Properties predicted by machine learning for possibly hypothetical materials (not calculations):

According to ML-r2SCAN meta-GGA, InAlI3 (P21/c) has an electronic permittivity of 4.8.
At the ML-HSE06 hybrid DFT level, Ba3CaRhO6 (R-3c) shows an electronic permittivity of 4.5.
According to ML-r2SCAN meta-GGA, Fr8Rb4Br3Cl9 (P4bm) has an electronic permittivity by r2SCAN of 2.4.
At the ML-r2SCAN meta-GGA level, Ba6Bi2In4O15 (Cc) shows an electronic permittivity by r2SCAN of 4.5.
At the ML-r2SCAN meta-GGA level, HfPd2(SeO3)4 (P2/m) shows an electronic permittivity of 4.0.
According to ML-r2SCAN and HSE06, C3H4N4O (P21/c) has an electronic permittivity of 2.8.
According to ML-HSE06 hybrid DFT, Ag3PS3 (Pmna) has an electronic permittivity of 6.3.
According to ML-r2SCAN meta-GGA, Ba2MoO3F4 (Cc) has an electronic permittivity by r2SCAN of 3.1.
At the ML-HSE06 hybrid DFT level, RbAg3WO5 (P21/m) shows an electronic permittivity of 4.0.
At the ML-r2SCAN meta-GGA level, V3Rh3Sb4 (I-43d) shows an electronic permittivity of 32.
According to ML-r2SCAN meta-GGA, Ca10(O2)(PO4)6 (P1) has an electronic permittivity by r2SCAN of 2.8.
At the ML-HSE06, on the structure from r2SCAN+rVV10 level, Ba2BiUS6 (C2/m) shows an electronic permittivity in HSE06 of 6.9.